ML-r2SCAN shifted to the HSE06 gap predicts that LiAcSnO4 (P4/nmm, #129) has a refractive index at 589 nm (across c) of 1.95.
ML-r2SCAN shifted to the HSE06 gap with spin–orbit coupling gives K2GeP4O12 (I-4, #82) a refractive index at 589 nm (across c) of 1.63.
ML-r2SCAN+rVV10 shifted to the HSE06 gap gives FrLiPo (P4/nmm, #129) a refractive index at 589 nm (across c) of 2.61.
ML-r2SCAN shifted to the HSE06 gap gives Al3BN4 (P6_3mc, #186) a refractive index at 589 nm (across c) of 2.05.
ML-r2SCAN shifted to the HSE06 gap predicts that Cu2InGaTe4 (I-4, #82) has a refractive index at 589 nm (across c) of 3.90.
ML-r2SCAN+rVV10 shifted to the HSE06 gap predicts that CePaTl2Cl12 (R-3m, #166) has a refractive index at 589 nm (across c) of 1.92.
ML-r2SCAN+rVV10 shifted to the HSE06 gap predicts that RaSe2 (I4/mmm, #139) has a refractive index at 589 nm (across c) of 2.42.
ML-r2SCAN shifted to the HSE06 gap with spin–orbit coupling predicts that yttrium oxyfluoride (P4/nmm, #129) has a refractive index at 589 nm (across c) of 1.82.
ML-r2SCAN+rVV10 shifted to the HSE06 gap gives FrRb2HTe (P4/mmm, #123) a refractive index at 589 nm (across c) of 2.10.
ML-r2SCAN+rVV10 shifted to the HSE06 gap gives K3Bi3PuS8 (R-3m, #166) a refractive index at 589 nm (across c) of 2.87.
ML-r2SCAN+rVV10 shifted to the HSE06 gap predicts that Sr2AgP (R-3m) has a refractive index at 589 nm (across c) of 3.66.
ML-r2SCAN+rVV10 shifted to the HSE06 gap gives Ba2TeBr6 (P4/mnc, #128) a refractive index at 589 nm (across c) of 2.37.
ML-r2SCAN+rVV10 shifted to the HSE06 gap predicts that Ba3YLaS6 (R-3c) has a refractive index at 589 nm (across c) of 2.36.
ML-r2SCAN+rVV10 shifted to the HSE06 gap predicts that K6OCl4 (R-3c, #167) has a refractive index at 589 nm (across c) of 1.56.
ML-r2SCAN+rVV10 shifted to the HSE06 gap gives KPuTe2 (R-3m, #166) a refractive index at 589 nm (across c) of 2.98.
ML-r2SCAN shifted to the HSE06 gap predicts that Sr6ScAl(BO3)6 (R-3, #148) has a refractive index at 589 nm (across c) of 1.72.
ML-r2SCAN shifted to the HSE06 gap predicts that KLiAgAsS4 (I-4, #82) has a refractive index at 589 nm (across c) of 2.40.
ML-r2SCAN+U+rVV10 shifted to the HSE06 gap gives Rb3Mn2I2Br5 (I4/mmm, #139) a refractive index at 589 nm (across c) of 1.89.
ML-r2SCAN+U shifted to the HSE06 gap predicts that LiMo(TeO4)2 (P-3) has a refractive index at 589 nm (across c) of 2.20.
ML-r2SCAN shifted to the HSE06 gap gives Na2LiCoH6 (P-3m1, #164) a refractive index at 589 nm (across c) of 1.74.
ML-r2SCAN+rVV10 shifted to the HSE06 gap gives KBrCl (I4/mmm, #139) a refractive index at 589 nm (across c) of 1.59.
ML-r2SCAN+rVV10 shifted to the HSE06 gap predicts that HgAs4 (P41212) has a refractive index at 589 nm (across c) of 4.62.
ML-r2SCAN shifted to the HSE06 gap predicts that NaInH4 (I4_1/a, #88) has a refractive index at 589 nm (across c) of 1.89.
ML-r2SCAN+rVV10 shifted to the HSE06 gap predicts that Ag4I3Cl (I-42m, #121) has a refractive index at 589 nm (across c) of 2.20.
ML-r2SCAN+rVV10 shifted to the HSE06 gap predicts that CdSn4Te3Se2 (P63mc) has a refractive index at 589 nm (across c) of 5.42.
ML-r2SCAN shifted to the HSE06 gap gives CoLuIO6 (P-31c) a refractive index at 589 nm (across c) of 2.05.
ML-r2SCAN+rVV10 shifted to the HSE06 gap predicts that TlGeCl3 (R3m) has a refractive index at 589 nm (across c) of 2.23.
ML-r2SCAN shifted to the HSE06 gap gives CsSi28TeAs5 (R3m, #160) a refractive index at 589 nm (across c) of 3.65.
ML-r2SCAN+rVV10 shifted to the HSE06 gap gives Rb2SeBr4F2 (I4/mmm, #139) a refractive index at 589 nm (across c) of 2.35.
ML-r2SCAN shifted to the HSE06 gap gives CaBi4Ti4O15 (I4/mmm) a refractive index at 589 nm (across c) of 2.52.
ML-r2SCAN+U shifted to the HSE06 gap gives Ra3CoNb2O9 (P-3m1, #164) a refractive index at 589 nm (across c) of 2.25.
ML-r2SCAN+rVV10 shifted to the HSE06 gap predicts that CdAlTe2 (P-6m2, #187) has a refractive index at 589 nm (across c) of 3.13.